Surrogate-model predictions

We ran estimated HSE06 on substitutional Nb on the Zr sublattice paired with W replacing a Zr atom in monoclinic ZrO2 [P21/c] and found that its binding energy (positive if they attract) (Nb_Zr(-1) + W_Zr(0) → Nb_Zr–W_Zr(-1)) is 0.1 eV.

When one Cl atom in place of a host Te atom with an interstitial Fe atom as its nearest neighbour in zinc-blende CdTe [F-43m] is calculated with estimated HSE06, the E_B (neutral) is 0.24 eV.

We ran surrogate HSE06 on a complex of the Na_Hf substitutional defect and a vacancy left by a missing Hf atom at nearest-neighbour separation in polar orthorhombic HfO2 and found that its fixed-charge binding energy for Na_Hf(0) + v_Hf(0) → Na_Hf–v_Hf(0) is 1.53 eV.

We ran ML-estimated HSE06 on Ba on the In sublattice and Ti substituting for Ga on neighbouring sites in crystalline InGaZnO4, with Ga and Zn ordered in rows and found that its binding energy (positive if they attract) (Fermi level at the valence band's top) is -0.04 eV.

When an extra, interstitial O atom beside Si at an O site in Hf0.5Zr0.5O2 in hafnia's polar orthorhombic form, with Hf and Zr in alternate (001) planes is calculated with ML-predicted HSE06, the reaction energy gain for Si_O(+4) + O_i(-2) → Si_O–O_i(+2) is 3.53 eV.

When the As_O-P_Sn pair in rutile SnO2 is calculated with estimated HSE06, the fixed-charge binding energy for As_O(+3) + P_Sn(+1) → As_O–P_Sn(+4) is 0.6 eV.

When Hf on Ga's site next to Hf on Ga's site in wurtzite GaN is calculated with ML-estimated HSE06, the binding energy (attraction positive) for Hf_Ga(+1) + Hf_Ga(+1) → Hf_Ga–Hf_Ga(+2) is -0.37 eV.

When Mn on In's site next to S on P's site in zinc-blende InP is calculated with estimated HSE06, the energy lowering upon pairing, Mn_In(-1) + S_P(+1) → Mn_In–S_P(0) is 0.61 eV.

When a nearest-neighbor pair of a nickel interstitial and an oxygen vacancy in fluorite CeO2 is calculated with ML-estimated HSE06, the binding energy (positive if they attract) (v_O(+2) + Ni_i(0) → v_O–Ni_i(+2)) is 0.79 eV.

When an extra N atom between lattice sites next to W occupying one Al site in alpha-Al2O3 [R-3c] is calculated with ML-estimated HSE06, the binding energy (positive if they attract) (Fermi level at the valence band's top) is -2.43 eV.

When the nearest-neighbour pair of the C_O substitutional defect and the Mo-on-Ga substitution in β-Ga2O3 is calculated with estimated HSE06, the binding energy (positive if they attract) (C_O(-1) + Mo_Ga(0) → C_O–Mo_Ga(-1)) is 1.1 eV.

When the Ag_Si-Te_Si complex in diamond cubic Si [Fd-3m] is calculated with surrogate HSE06, the defect-pair binding energy for Ag_Si(0) + Te_Si(+1) → Ag_Si–Te_Si(+1) is 1.68 eV.

When B on Y's site next to F on O's site in cubic Y2O3 is calculated with surrogate HSE06, the stabilization energy of the pair in B_Y(-2) + F_O(-1) → B_Y–F_O(-3) is 0.74 eV.

When Nb replacing an Al atom beside a C_Al substitution in wurtzite AlN [P63mc] is calculated with ML-estimated HSE06, the neutral complex dissociation energy is 1.88 eV.

When the Mg_Si-Y_Hf pair in HfSiO4 [I41/amd] is calculated with ML-estimated HSE06, the energy gain upon Mg_Si(-2) + Y_Hf(-1) → Mg_Si–Y_Hf(-3) is -0.79 eV.

When a nearest-neighbor pair of tungsten in place of one carbon atom and aluminum substituting for carbon in C [Fd-3m] is calculated with ML-estimated HSE06, the binding energy for Al_C(-1) + W_C(+1) → Al_C–W_C(0) is 1.27 eV.